ML-r²SCAN+rVV10 predicts that Sb(0001) on Ni2Si(210) (remark: this method failed a lab check) has a reversible work per unit area to separate the interface into two free surfaces of 1.30 J/m².

ML-r²SCAN+rVV10 gives Ce(001) on ZrSiO4(100) (remark: this method failed a lab check) a reversible work per unit area to separate the interface into two free surfaces of 1.40 J/m².

ML-r²SCAN+rVV10 predicts that Sn(100) on NaF(110) (remark: this method failed a lab check) has a reversible work per unit area to separate the interface into two free surfaces of 0.36 J/m².

ML-r²SCAN+rVV10 gives Mg(0001) on PdSi(011) (MnP structure) (remark: this method failed a lab check) a reversible work per unit area to separate the interface into two free surfaces of 1.94 J/m².

ML-r²SCAN+rVV10 predicts that Fe(110) on MgWO4(−111) (remark: this method failed a lab check) has a reversible work per unit area to separate the interface into two free surfaces of 1.44 J/m².

ML-r²SCAN+rVV10 predicts that NiAl(110) on SiO2(111) (α-cristobalite structure) (remark: this method failed a lab check) has a reversible work per unit area to separate the interface into two free surfaces of 0.66 J/m².

ML-r²SCAN+rVV10 predicts that Li(110) on MgB2(10−11) (aluminium diboride structure) (remark: this method failed a lab check) has a reversible work per unit area to separate the interface into two free surfaces of 1.77 J/m².

ML-r²SCAN+rVV10 predicts that Pt(001) on ThO2(111) (fluorite structure) (remark: this method failed a lab check) has a reversible work per unit area to separate the interface into two free surfaces of 1.45 J/m².

ML-r²SCAN+rVV10 gives Zn(0001) on Sr-ended SrHfO3(101) (orthorhombic perovskite structure) (remark: this method failed a lab check) a reversible work per unit area to separate the interface into two free surfaces of 0.90 J/m².

ML-r²SCAN+rVV10 gives Sb(0001) on PtSi(111) (remark: this method failed a lab check) a reversible work per unit area to separate the interface into two free surfaces of 1.01 J/m².

ML-r²SCAN+rVV10 predicts that Ag(111) on C-terminated Ti3AlC(111) (remark: this method failed a lab check) has a reversible work per unit area to separate the interface into two free surfaces of 2.44 J/m².

ML-r²SCAN+rVV10 predicts that Co(0001) on HfSi2(111) (remark: this method failed a lab check) has a reversible work per unit area to separate the interface into two free surfaces of 3.56 J/m².